These calculated values have been blurred a little, so none is exact

hexagonal BN, nearest-neighbor pair of substitutional Si on the B sublattice and substitutional N on the B sublattice
functional: approximate HSE06
complex binding energy, N_B(0) + Si_B(+1) → N_B–Si_B(+1): -0.14 eV

2H-MoS2 (space group P63/mmc), 1NN complex of one N atom in place of a host S atom with C substituting for S
functional: approximate HSE06
remark: C_S–N_S(-3) has its parts in two layers; at or just beyond a band edge in HSE06
-1/-3 level below the conduction band minimum: -0.06 eV

silicon, P_Si-P_Si pair
functional: approximate HSE06
binding energy (positive if they attract) (P_Si(+1) + P_Si(+1) + e⁻ → P_Si–P_Si(+1)): -0.33 eV

HfZrO4 (space group Pc), interstitial Na atom in charge state +1, ordered ferroelectric
functional: approximate HSE06
migration barrier (along [1 0 0]): 1.88 eV

zinc-blende GaAs (space group F-43m), one Si atom in place of a host As atom paired with the V_As defect at nearest-neighbour distance
functional: approximate HSE06
transition level above valence band (0/-2): 0.67 eV

monoclinic ZrO2, N occupying one O site as a nearest neighbour of one C atom in place of a host O atom
functional: approximate HSE06
remark: the host may rearrange around C_O(+4); a level of C_O–N_O may be missing
binding energy for C_O(+4) + N_O(-1) → C_O–N_O(+3): 3.05 eV

monoclinic HfO2 (space group P21/c), O interstitial immediately neighbouring an extra O atom between lattice sites
functional: approximate HSE06
remark: O_i–O_i(-4) may not be converged
fixed-charge binding energy (q = -4): -0.55 eV

C (space group Fd-3m), Co_i, q = +1, diamond-cubic, unpaired electrons: 2
functional: approximate HSE06
long-range migration barrier (in all three dimensions): 1.48 eV